Estimates, from a fitted model

Columns: ML-estimated bandgap [eV]; ML-estimated atomic volume Ω [Å^3]; ML-estimated thermal conductivity λ [W m⁻¹ K⁻¹]; ML-estimated nanoindentation hardness [GPa]
Ba2Fe0.05Cr0.95SbO6 | 2.17 13.48 3.31 10
K0.8Cs0.2C | 4.23 26.9 1.84 1.4
MgBi2C2 | 0.74 19.91 8.9 3.7
KAgAs2O6 | 3.15 14.73 1.66 3.0
Na2NiS2 | 1.26 19.08 2.44 1.8
Ho3InO6 | 4.55 14.18 5.9 9
NaI0.4H0.6 | 4.34 21.8 1.61 0.77
K7TaP4 (Pmn21, #31) | 1.58 32.0 1.06 1.4
Sr4SbPO | 1.49 28.2 1.16 3.1
Ba2NdInS5 | 2.85 26.8 0.90 2.8
HSc(SO3)2 (Pnma) | 6.03 13.55 2.99 3.4
Mn1.81Ni0.19P2S6 | 2.60 20.8 5.0 2.3
EuSn2Ge4Ir4 | 0.31 18.83 3.13 7.0
BaB5.94N0.06 | 2.32 11.10 21.2 29
Ga3Te1.2Se1.8 | 1.77 26.6 7.4 1.1
AlIr25S39 | 1.14 16.13 9.6 8
ordered Sr0.2Ba0.8Te | 3.12 41.0 2.55 1.3
Rb2ReBr2Cl4 | 1.99 29.5 0.68 0.9
In1.95Fe0.05O3 (Ia-3, #206) | 3.05 12.88 9.9 9
Bi3Fe2IS7 | 0.76 24.2 0.91 1.3
Cs4Sr2Sn3S10 | 2.90 31.4 0.58 1.6
Cu1.82Mn0.1O0.78N0.3 | 1.66 12.39 2.05 3.3
Si0.0922Sn0.0038Ge0.882N0.022 (Fd-3m) | 0.60 22.0 6.8 6.9
PtSnS | 0.82 19.06 6.3 7.4
Al0.67Ga0.33N | 4.92 10.77 30.5 17
RbYGeS4 | 3.19 26.2 1.32 2.2
Al0.9989Fe0.0011N | 6.07 10.37 231 18
PdC4S2Cl2 (C2/c) | 2.31 19.91 2.63 1.8
Y8Sb2Se15 | 1.32 25.4 0.89 2.7
Sr3Ga2As4 | 1.14 26.7 1.51 4.0
Ca2CdTeS6 | 2.21 23.6 0.98 2.6
CdHgGe2As4 | 0.32 24.8 2.78 3.8